{"formula": "magnesium zirconium oxide glass (Zr/(Mg+Zr) = 0.18)", "xc": "ML-r2SCAN+rVV10", "remark": "a learned potential made the glass", "formation energy relative to the pure elements [eV atom⁻¹]": -3.05}
{"formula": "amorphous Hf61Ta25Te14 oxide", "xc": "ML-r2SCAN+rVV10", "remark": "a learned potential made the glass", "formation energy relative to the pure elements [eV atom⁻¹]": -3.18}
{"formula": "LaCaSiON glass (19.3 at.% La, 13.3 at.% Ca, 10.3 at.% Si, 45.7 at.% O and 11.4 at.% N)", "xc": "ML-r2SCAN+rVV10", "remark": "a learned potential made the glass", "formation energy relative to the pure elements [eV atom⁻¹]": -3.01}
{"formula": "FeN glass (atomic ratio Fe:N = 70:30)", "xc": "ML-r2SCAN", "remark": "a learned potential made the glass", "formation energy relative to the pure elements [eV atom⁻¹]": 0.05}